Compound & Method & Remark & Work of separation [J/m²] \\
\hline
Cu(111)/C-terminated MoC(0001) interface & ML-r²SCAN+rVV10 & this method failed a lab check & 4.56 \\
Co(0001)/Ca-terminated CaSnO$_{3}$(010) interface & ML-r²SCAN+rVV10 & this method failed a lab check & 1.20 \\
Pt$_{3}$Sn(111)/CaTiO$_{3}$(100) interface & ML-r²SCAN+rVV10 & this method failed a lab check & 0.87 \\
RuAl(110) on V-ended V3Si(001) (A15 structure) & ML-r²SCAN+rVV10 & this method failed a lab check & 4.46 \\
TiN(001)/YVO$_{4}$(100) interface & ML-r²SCAN+rVV10 & this method failed a lab check & 0.93 \\
Pb(001)/TiO2-terminated SrTiO$_{3}$(001) interface & ML-r²SCAN+rVV10 & this method failed a lab check & 0.52 \\
Pb(111) on SrMoO4(001) (scheelite structure) & ML-r²SCAN+rVV10 & this method failed a lab check & 0.34 \\
Cd(0001)/Mg$_{2}$SiO$_{4}$(100) interface & ML-r²SCAN+rVV10 & this method failed a lab check & 0.69 \\
In(101) on LaScO3(100) (orthorhombic perovskite structure) & ML-r²SCAN+rVV10 & this method failed a lab check & 0.78 \\
Ca(001)/Sc$_{2}$O$_{3}$(110) interface & ML-r²SCAN+rVV10 & this method failed a lab check & 1.11 \\
V(110)/Ta$_{2}$O$_{5}$(110) interface & ML-r²SCAN+rVV10 & this method failed a lab check & 2.48 \\
Sn(100)/Mo$_{2}$N(101) interface & ML-r²SCAN+rVV10 & this method failed a lab check & 2.12 \\
Co(0001) on AlF3(11−20) (rhombohedral trifluoride structure) & ML-r²SCAN+rVV10 & this method failed a lab check & 0.30 \\
Tl(0001)/Re-terminated ReB$_{2}$(0001) interface & ML-r²SCAN+rVV10 & this method failed a lab check & 2.05 \\
Sb(0001) on ZrO2(210) (polar orthorhombic hafnia structure) & ML-r²SCAN+rVV10 & this method failed a lab check & 0.47 \\
Au(001)/BaWO$_{4}$(001) interface & ML-r²SCAN+rVV10 & this method failed a lab check & 0.50 \\
Ti(0001)/TiN(001) interface & ML-r²SCAN+rVV10 & this method failed a lab check & 3.37 \\
Os(0001)/B-terminated HfB$_{2}$(0001) interface & ML-r²SCAN+rVV10 & this method failed a lab check & 5.27 \\
Cu3Au(111) on TiO2(110) (rutile structure) & ML-r²SCAN+rVV10 & this method failed a lab check & 1.05 \\
CoAl(110)/β-gallia-type Ga$_{2}$O$_{3}$(100) interface & ML-r²SCAN+rVV10 & this method failed a lab check & 0.96 \\
In(101)/Sb$_{2}$O$_{3}$(100) interface & ML-r²SCAN+rVV10 & this method failed a lab check & 0.24 \\
Mo(110)/BeAl$_{2}$O$_{4}$(101) interface & ML-r²SCAN+rVV10 & this method failed a lab check & 1.83 \\
Ir(001)/Mo$_{2}$C(110) interface & ML-r²SCAN+rVV10 & this method failed a lab check & 5.22 \\
Li(110) on WSi2(001) (molybdenum disilicide structure) & ML-r²SCAN+rVV10 & this method failed a lab check & 2.42 \\